Machine-learning estimates, not calculations

{"formula": "ThTe(111) on a Mo(110) substrate", "xc": "estimated r2SCAN+rVV10", "ideal work of separation [J m⁻²]": 2.81}
{"formula": "P4132 Mo3Al2C(100) on Im-3m Na(110)", "xc": "estimated r2SCAN+rVV10", "ideal work of separation [J m⁻²]": 1.49}
{"formula": "TiSi₂(021) [Cmcm] on a Ba₂NF(011̄2) substrate", "xc": "estimated r2SCAN+rVV10", "remark": "this method failed a lab check: work of separation", "ideal work of separation [J m⁻²]": 0.74}
{"formula": "TiSi₂(010) [Fddd] on a Zr₃O(0001) substrate", "xc": "estimated r2SCAN+rVV10", "ideal work of separation [J m⁻²]": 3.74}
{"formula": "P4/mmm TaRu(101) on P-6m2 WC(10-10)", "xc": "estimated r2SCAN+rVV10", "ideal work of separation [J m⁻²]": 5.19}
{"formula": "Pnma CaZrO3(100) on Pnma LaScO3(001)", "xc": "estimated r2SCAN+rVV10", "ideal work of separation [J m⁻²]": 2.88}
{"formula": "Pt(100) on a Li(110) substrate", "xc": "estimated r2SCAN+rVV10", "ideal work of separation [J m⁻²]": 4.21}
{"formula": "Fm-3m HoS(100) on Pm-3m RuAl(100)", "xc": "estimated r2SCAN+rVV10", "ideal work of separation [J m⁻²]": 3.09}
{"formula": "CdTe(111)B on a KO(111) substrate", "xc": "estimated r2SCAN+rVV10", "ideal work of separation [J m⁻²]": 0.65}
{"formula": "Pm-3m Ni3Si(110) on Fddd TiSi2(010)", "xc": "estimated r2SCAN+rVV10", "ideal work of separation [J m⁻²]": 4.23}
{"formula": "ScS(100) on a Sr₂ZnN₂(001) substrate", "xc": "estimated r2SCAN+rVV10", "remark": "this method failed a lab check: work of separation", "ideal work of separation [J m⁻²]": 2.15}
{"formula": "Pnma Pt3Ge2(101) on Im-3m W(110)", "xc": "estimated r2SCAN+rVV10", "ideal work of separation [J m⁻²]": 3.96}